Estimates, from a fitted model

Columns: ML-estimated band gap [eV]; ML-estimated melting temperature [K]
Si<sub>2</sub>SbAsSe<sub>5</sub> = 1.40 830
Ga<sub>2</sub>CdGeAs<sub>4</sub> = 0.95 1100
Sn<sub>0.38</sub>Al<sub>0.62</sub>O<sub>2</sub> = 4.93 1900
VAg<sub>3</sub>Ca<sub>2</sub>O<sub>6</sub> (space group C2/m, No. 12) = 2.65 1400
Sr3BiP2.7V0.3O12 = 3.21 1500
Cd<sub>2</sub>Pm<sub>2</sub>H<sub>2</sub>SeO<sub>9</sub> = 3.79 1300
ErH2NO5 = 4.61 790
As<sub>2</sub>O<sub>0.11</sub>Se<sub>2.89</sub> (space group Pnma, No. 62) = 1.78 610